Calculated results with some random noise added

{"compound": "w-AlN", "system": "nearest-neighbour configuration of the S-on-N substitution and the Li_Al substitutional defect", "method": "approximate HSE06", "binding energy with the Fermi level at the conduction band's bottom [eV]": 1.51}